Approximate values: calculated results with some random noise added.

For reference, the approximate r2SCAN+rVV10 with HSE06 band edges valence band offset (Mo₀.₅W₀.₅Se₂ relative to ZrS₂) for a ZrS₂/W₀.₅Mo₀.₅Se₂ heterobilayer (remark: this method failed a lab check: barrier for holes) is 1.6 eV.
Density functional theory with approximate HSE06 hybrid DFT puts the E_bind for Nb_Zr[−] + Oᵢ[2−] ⇌ (Nb_Zr-Oᵢ)[3−] (energy cost of separating the pair) for a nearest-neighbor Oᵢ–Nb_Zr pair in m-zirconium dioxide (remark: Nb_Zr–O_i(-3) is lower with its parts further apart; the host may rearrange around Nb_Zr–O_i(-3)) at -0.47 eV.
Estimated maximum saddle-point energy of jumps in which the solute moves for migration of the F_O–V_O pair in germania (GeO₂) (No. 152, α-quartz, +1 charge state) (approximate r2SCAN meta-GGA): about 2.7 eV.
Within approximate HSE06 hybrid DFT, the (−/2−) charge transition level below the CBM for Hf on Si's site next to a vacancy of N in β-Si3N4 (P63/m) comes to about 0.74 eV.
